Machine-learning estimates, not calculations

Q: What does ML-estimated r2SCAN+rVV10 give for orthorhombic V3B4(001) on top of cubic ZrIr3(110)?
A: The ideal work of separation (W_sep) is 5.32 J m⁻².

Q: What does ML-estimated r2SCAN+rVV10 give for Pm-3m HfIr3(100) on P4/mmm FePt(001)?
A: The ideal work of separation (W_sep) is 7.1 J m⁻².

Q: What does ML-estimated r2SCAN+rVV10 give for trigonal GeO2(10-10) on top of trigonal GaPO4(10-10)?
A: The ideal work of separation (W_sep) is 1.98 J m⁻².

Q: What does ML-estimated r2SCAN+rVV10 give for cubic Ac(110) on top of InSe(0001) [P-6m2] (remark: this method failed a lab check: work of separation)?
A: The ideal work of separation (W_sep) is 1.87 J m⁻².

Task: estimate the ML-estimated r2SCAN+rVV10 result for hexagonal Ti3Se4(11-20) on top of cubic Cu(100).
Answer: ideal work of separation (W_sep) 1.18 J m⁻²

Q: What does ML-estimated r2SCAN+rVV10 give for rhombohedral BaTiF6(10-10) on top of cubic Cs2ZrCl6(100)?
A: The ideal work of separation (W_sep) is 0.33 J m⁻².

Task: estimate the ML-estimated r2SCAN+rVV10 result for orthorhombic CuSe2(010) on top of tetragonal Ta5Ge3(110).
Answer: ideal work of separation (W_sep) 3.03 J m⁻²

Task: estimate the ML-estimated r2SCAN+rVV10 result for P63/mmc Nd(0001) on R3m ZrCl2(0001) (remark: this method failed a lab check: work of separation).
Answer: ideal work of separation (W_sep) 0.79 J m⁻²

Task: estimate the ML-estimated r2SCAN+rVV10 result for I4/mmm MoSi2(001) on P6422 TaSi2(10-10).
Answer: ideal work of separation (W_sep) 3.31 J m⁻²

Q: What does ML-estimated r2SCAN+rVV10 give for P63/mmc NbSe2(0001) on R-3c InBO3(10-14) (remark: this method failed a lab check: work of separation)?
A: The ideal work of separation (W_sep) is 0.36 J m⁻².

Task: estimate the ML-estimated r2SCAN+rVV10 result for tetragonal TaP(103) on top of orthorhombic ZrO2(110) (remark: this method failed a lab check: work of separation).
Answer: ideal work of separation (W_sep) 1.5 J m⁻²

Task: estimate the ML-estimated r2SCAN+rVV10 result for hexagonal WC(10-11) on top of orthorhombic CaAg(010).
Answer: ideal work of separation (W_sep) 1.85 J m⁻²

Task: estimate the ML-estimated r2SCAN+rVV10 result for Fm-3m Pd(111) on R-3c GaBO3(10-11) (remark: this method failed a lab check: work of separation).
Answer: ideal work of separation (W_sep) 0.96 J m⁻²

Q: What does ML-estimated r2SCAN+rVV10 give for tetragonal MnGa(001) on top of cubic Th(100)?
A: The ideal work of separation (W_sep) is 2.93 J m⁻².

Q: What does ML-estimated r2SCAN+rVV10 give for W(110) [Im-3m] on top of monoclinic MgGeO3(11-1) (remark: this method failed a lab check: work of separation)?
A: The ideal work of separation (W_sep) is 2.01 J m⁻².

Task: estimate the ML-estimated r2SCAN+rVV10 result for Sr(001) on Si-terminated Ti3SiC2(0001) (remark: this method has passed no lab check, and failed one on pairs that react).
Answer: separation work 2.18 J m⁻²

Q: What does ML-estimated r2SCAN+rVV10 give for hexagonal MoC(11-20) on top of orthorhombic YCuS2(100) (remark: this method failed a lab check: work of separation)?
A: The ideal work of separation (W_sep) is 1.56 J m⁻².

Q: What does ML-estimated r2SCAN+rVV10 give for cubic CaO(100) on top of monoclinic Ag2SiS3(001)?
A: The ideal work of separation (W_sep) is 0.68 J m⁻².

Task: estimate the ML-estimated r2SCAN+rVV10 result for P63/mmc Hf2S(0001) on C2/m TaAs2(10-1).
Answer: ideal work of separation (W_sep) 3.44 J m⁻²

Q: What does ML-estimated r2SCAN+rVV10 give for P63/mmc Ru(10-10) on P4/mmm Ba2Nb5O9(001)?
A: The ideal work of separation (W_sep) is 2.65 J m⁻².

Q: What does ML-estimated r2SCAN+rVV10 give for hexagonal Tc(10-11) on top of cubic FeNi3(110)?
A: The ideal work of separation (W_sep) is 5.32 J m⁻².

Q: What does ML-estimated r2SCAN+rVV10 give for cubic SiGe(110) on top of orthorhombic Gd3NbO7(100)?
A: The ideal work of separation (W_sep) is 1.43 J m⁻².

Task: estimate the ML-estimated r2SCAN+rVV10 result for tetragonal NdSF(001) on top of tetragonal BiOI(001).
Answer: ideal work of separation (W_sep) 0.42 J m⁻²

Task: estimate the ML-estimated r2SCAN+rVV10 result for cubic Ir(111) on top of cubic LiTl(111).
Answer: ideal work of separation (W_sep) 2.73 J m⁻²

Task: estimate the ML-estimated r2SCAN+rVV10 result for R32 Ni3Se2(01-12) on I4/mcm Mo5Si3(110).
Answer: ideal work of separation (W_sep) 2.7 J m⁻²

Task: estimate the ML-estimated r2SCAN+rVV10 result for cubic NdTe(100) on top of trigonal Ti2O(10-10).
Answer: ideal work of separation (W_sep) 2.24 J m⁻²

Q: What does ML-estimated r2SCAN+rVV10 give for tetragonal Ca4As2O(101) on top of hexagonal LaBr3(10-10)?
A: The ideal work of separation (W_sep) is 0.62 J m⁻².

Q: What does ML-estimated r2SCAN+rVV10 give for cubic SrMg(100) on top of hexagonal Ti3Al(0001)?
A: The ideal work of separation (W_sep) is 2.11 J m⁻².

Q: What does ML-estimated r2SCAN+rVV10 give for P63/mmc Pt2Si3(0001) on P63/mcm Hf5Si3(0001)?
A: The ideal work of separation (W_sep) is 3.66 J m⁻².

Q: What does ML-estimated r2SCAN+rVV10 give for Ce(111) on SrO(001) (rock salt structure) (remark: this method failed a lab check: a work of adhesion's change between two substrates)?
A: The separation work is 1.11 J m⁻².

Q: What does ML-estimated r2SCAN+rVV10 give for TaN(11-20) [P-62m] on top of orthorhombic Ca2Ga2O5(010) (remark: this method failed a lab check: work of separation)?
A: The ideal work of separation (W_sep) is 1.7 J m⁻².

Task: estimate the ML-estimated r2SCAN+rVV10 result for monoclinic ZrTe3(001) on top of cubic LaMg(100).
Answer: ideal work of separation (W_sep) 1.98 J m⁻²